Within ML-r²SCAN, a neutral As vacancy (VAs) in AsSr (No. 189) (As-rich conditions) is found to have an E_f of 1.9 eV. Within ML-r²SCAN, the (11-23) surface of LaFe2H6 (P6/mmm) is found to have an E_vac − E_F of 3.3 eV. Within ML-HSE06+SOC, the junction between Hg₀.₃₁₂₅Zn₀.₆₈₇₅S₀.₃₁₂₅Se₀.₆₈₇₅ and cadmium selenide, coherently strained to (001)-oriented GaAs (remark: this method failed a lab check) is found to have a VBM of Hg₀.₃₁₂₅Zn₀.₆₈₇₅S₀.₃₁₂₅Se₀.₆₈₇₅ relative to CdSe of -0.1 eV. MnSc₂Zn₃ (No. 194) was studied in ML-r²SCAN, where its shear elastic modulus equals 56 GPa. Within ML-r²SCAN, non-crystalline Ag-Si-Se-Sb (35 at.% Si, 21 at.% Se and 7 at.% Sb, balance Ag) (remark: a learned potential made the glass) is found to have a zero-frequency dielectric constant of 20. the AsKTe₃Zn(001) surface (No. 11) (from the bulk band edges) was studied in ML-HSE, where its ionization potential (IP) equals 4.5 eV. Within ML-HSE06+SOC, the junction between Zn₀.₇₅Cd₀.₂₅Se₀.₆₈₇₅Te₀.₃₁₂₅ and Al₀.₆₂₅Ga₀.₃₇₅As₀.₁₂₅Sb₀.₈₇₅, coherently strained to (001)-oriented In₀.₈₁₂₅Al₀.₁₈₇₅As (remark: this method failed a lab check) is found to have a VBM of Zn₀.₇₅Cd₀.₂₅Se₀.₆₈₇₅Te₀.₃₁₂₅ relative to Al₀.₆₂₅Ga₀.₃₇₅As₀.₁₂₅Sb₀.₈₇₅ of -0.9 eV. Within ML-r2SCAN+rVV10, the (101) facet of cyclododecasulfur (sulfur) is found to have a γ_surf of 0.1 J m-2. indium(101) on ruthenium(0001) was studied in ML-r2SCAN+rVV10 (remark: this method failed a lab check), where its work of separation equals 3.0 J m-2. Within ML-r²SCAN, the Al₃Ba(150) surface (No. 63) is found to have an E_vac − E_F of 3.2 eV. Within ML-r2SCAN+rVV10, O₁₂Rb₂TeV₂W (No. 5) is found to have a lattice contribution to the thermal conductivity at room temperature (directional average, single isotope per element, r2SCAN + BTE) of 1.4 W/(m·K). Within ML-r2SCAN+rVV10, zinc germanium phosphide (100) on cubic tantalum nitride (100) (remark: this method failed a lab check) is found to have a work of separation of 1.5 J m-2. Within ML-r2SCAN+U, with HSE06's ε∞, N₃NpO₁₁Rb (No. 167) is found to have a static dielectric constant ε_0 of 4.5. Within ML-r2SCAN+rVV10, CaHgS₈Y₄ (No. 160) is found to have an incompressibility of 62 GPa. Within ML-r2SCAN with hybrid band edges, the a-Ta₀.₈P₀.₂O₂.₅–gallium nitride interface (remark: a learned potential made the glass; this method failed a lab check) is found to have a CBO (Ta₀.₈P₀.₂O₂.₅ relative to GaN) of 1.5 eV. 1L phosphorene supported on vanadium disulfide was studied in ML-r2SCAN+rVV10, where its unrelaxed interfacial cleavage energy equals 0.3 J m-2. a lead fluoride (110)/HgCdTe₂(001) [zincblende (100)] stack was studied in ML-r2SCAN+rVV10 with HSE06 band edges, where its VBM of PbF₂ relative to HgCdTe₂ equals -2.5 eV. Within ML-r²SCAN, the (0001) surface of Pa2V6SiPd2C4 (R-3m) is found to have a γ_surf of 1.3 J m-2. Within ML-r²SCAN, a neutral B vacancy (Vac_B) in B₂PV₅ (No. 140) (B-rich conditions) is found to have an E_f of 3.3 eV. Te-site N (NTe) in In₂Na₂S₃Te (No. 5) (in the growth limit that most favours this defect) was studied in ML-r2SCAN with HSE06 band edges (remark: further charges may be stable), where its defect formation energy E^f for a mid-gap Fermi level equals 3.2 eV. Interstitial As in In2AsP (I-42d) was studied in ML-HSE (remark: further charges may be stable), where its transition level ε(+/0) measured from the VBM equals 0.9 eV. ErAu2 on Si(001) was studied in ML-r2SCAN with HSE06 band edges (remark: this method failed a lab check; 4f levels left out), where its electron injection barrier equals 0.2 eV. La₂O₂Se₃₁Ti₁₆ (No. 47) was studied in ML-r²SCAN, where its incompressibility equals 49 GPa. LaPd₃(110)/zinc chloride (100) was studied in ML-r2SCAN+rVV10 with HSE06 band edges (remark: this method failed a lab check), where its electron injection barrier equals 1.7 eV.